Estimated by a model fitted to DFT

We ran ML-predicted r2SCAN+rVV10 on ScVO4(101) [I4_1/amd]/ZrSe2(0001) [P-3m1] and found that its interface separation energy is 0.4 J m-2.
We ran ML-predicted r2SCAN+rVV10 on Cs2ZrCl6(110) [Fm-3m]/La2O2Se(0001) [P-3m1] and found that its interface separation energy is 0.2 J m-2.
We ran ML-predicted r2SCAN+rVV10 on Ir(111) [Fm-3m]/CuTe(001) [Pmmn] and found that its interface separation energy is 1.5 J m-2.
When CuPd(110) deposited on Zr-terminated Zr2SnC(0001) is calculated with ML-predicted r2SCAN+rVV10 (remark: this method has passed no lab check, and failed one on pairs that react), the work of interfacial separation per unit area is 4.4 J m-2.
We ran ML-predicted r2SCAN+rVV10 on Ti2InN(0001) [P6_3/mmc]/Nb3B4(001) [Immm] and found that its interface separation energy is 4.1 J m-2.
When Fe2B(101) [I4/mcm]/CdP2(010) [Pna2_1] is calculated with ML-predicted r2SCAN+rVV10 (remark: this method failed a lab check: work of separation), the interface separation energy is 1.7 J m-2.
We ran ML-predicted r2SCAN+rVV10 on ZrB2(0001) [P6/mmm]/Cu2GeTe3(101) [Imm2] and found that its interface separation energy is 2.9 J m-2.
We ran ML-predicted r2SCAN+rVV10 on Ti(0001) deposited on LaB6(111) (remark: this method has passed no lab check, and failed one on pairs that react) and found that its work of interfacial separation per unit area is 3.5 J m-2.